Surrogate-model predictions

wurtzite GaN (P63mc), Mn on Ga's site next to W on Ga's site by ML-HSE06 hybrid DFT (remark: shallow levels aren't counted) => transition level above valence band (+2/+1) 1.36 eV
theta-Al2O3, Ca(Al)–Si(Al) by estimated HSE06 hybrid DFT (remark: shallow levels aren't counted) => transition level above valence band (0/-2) 6.52 eV
ordered Hf0.5Zr0.5O2 (Pc, monoclinic), C(Zr)–Cr(i), alloy with ordered site occupancy by surrogate HSE06 hybrid DFT (remark: shallow levels aren't counted) => transition level above valence band (-2/-3) 4.8 eV
monoclinic HfO2, S(O)–Y(Hf) by estimated HSE06 hybrid DFT (remark: shallow levels aren't counted) => transition level above valence band (+5/+3) 1.23 eV
α-Ge, Cu(i)–Na(i) by surrogate HSE06 hybrid DFT (remark: shallow levels aren't counted) => transition level above valence band (+2/0) 0.64 eV
monoclinic ZrO2, Ta(Zr)–Ta(Zr) by estimated HSE06 hybrid DFT (remark: shallow levels aren't counted) => transition level above valence band (+2/+1) 4.35 eV
β-Ga2O3 (C2/m), Li on Ga's site next to Sr on Ga's site by estimated HSE06 hybrid DFT (remark: shallow levels aren't counted) => transition level above valence band (-1/-2) 2.37 eV
low quartz (SiO2), P(O)–Va(Si) by ML-predicted HSE06 hybrid DFT (remark: shallow levels aren't counted) => transition level above valence band (+3/+1) 2.2 eV
zincblende SiC, Sc(C)–K(i) by surrogate HSE06 hybrid DFT (remark: shallow levels aren't counted) => transition level above valence band (+2/+1) 0.75 eV
diamond cubic Si, S(Si)–Co(i) by ML-estimated HSE06 hybrid DFT (remark: shallow levels aren't counted) => transition level above valence band (+1/0) 1.01 eV